Estimates from a network trained on simulations (not first-principles results).

[ML-HSE06] SrSe3 in P21: ε_inf = 7.46
[ML-r2SCAN] Zr₃In/O-terminated diamond(110) Schottky contact: specific interface energy γ_i = -4.70 J/m^2
[ML-r2SCAN] AgSi2 in P21/c: static dielectric constant = 18.4
[ML-HSE06] Br₆Rb₃Sm in C2 (remark: 4f levels left out): predicted band gap E_g = 5.57 eV
[an ML model of a dielectric-dependent hybrid + SOC] interface of NaSbO₃ with SrZr₀.₇₅Ti₀.₂₅O₃ on a (001) La₀.₅Y₀.₅Ga₀.₂₅Sc₀.₇₅O₃ substrate (remark: this method failed a lab check): conduction band discontinuity ΔE_c (positive if higher in the second layer) = 2.23 eV
[ML-r2SCAN] SmRh6Ge4 in P-6m2, (11-20) surface: E_surf = 1.86 J/m^2
[ML-PBEsol + SOC] Pd₅Sb₂ in C2/m: intrinsic resistivity at 300 K = 26.9 μΩ-cm
[ML-r²SCAN+rVV10] single-layer WSi₂N₄/Ru(101̄1) interface: unrelaxed work of separation W_sep = 0.61 J/m^2